MnAgPt<sub>2</sub> in No. 139 by ML-DFT-r2SCAN => absorption of a small sphere in water (400 to 700 nm) 12.5 μm²/μm³
HfMg<sub>6</sub>Pa<sub>2</sub>In<sub>15</sub>Fe<sub>3</sub> in No. 4 by ML-DFT-r2SCAN => states at Fermi level 0.459 per eV per atom